Estimates for ideal, clean interfaces

| Compound | Method | Remark | Interfacial work of separation [J/m²] |
|---|---|---|---|
| CuSe2(010)/Cr5B3(001) junction | estimated r²SCAN+rVV10 | - | 4.1 |
| Nb(110) on LiGaO2(100) | estimated r²SCAN+rVV10 | this method failed a lab check: a work of adhesion's change between two substrates | 2.4 |
| Cmcm YSi(010) on Immm RbO(011) | estimated r²SCAN+rVV10 | this method failed a lab check: work of separation | 0.7 |
| Pm-3m Pd3Sn(111) on P-62m Pd2Si(11-21) | estimated r²SCAN+rVV10 | - | 2.9 |
| Pd4S(100)/K3P(10-10) junction | estimated r²SCAN+rVV10 | this method failed a lab check: work of separation | 1.5 |
| FeF2(001)/monoclinic HfO2(11-1) junction | estimated r²SCAN+rVV10 | - | 1.5 |
| HfC(100)/CoPt(001) junction | estimated r²SCAN+rVV10 | - | 3.2 |
| MgPd(111)/ScAl3(111) junction | estimated r²SCAN+rVV10 | - | 2.9 |
| Ca(110)/Zn3P2(001) junction | estimated r²SCAN+rVV10 | this method failed a lab check: work of separation | 1.9 |
| Nb6C5(110)/BP(110) junction | estimated r²SCAN+rVV10 | this method failed a lab check: work of separation | 2.9 |
| PrMg(111)/Ti8C5(0001) junction | estimated r²SCAN+rVV10 | - | 2.8 |
| ZnGa2O4(100)/Ba2PbO4(001) junction | estimated r²SCAN+rVV10 | - | 1.6 |
| Ti3Al(10-10)/RbCaF3(100) junction | estimated r²SCAN+rVV10 | this method failed a lab check: work of separation | 1.4 |
| Pm-3n Nb3Au(100) on I41md TaAs(103) | estimated r²SCAN+rVV10 | - | 2.9 |
| I41/amd YSi2(001) on Fm-3m CeO2(110) | estimated r²SCAN+rVV10 | this method failed a lab check: work of separation | 1.2 |
| tetragonal MoO2(100)/TaAs(101) junction | estimated r²SCAN+rVV10 | - | 1.5 |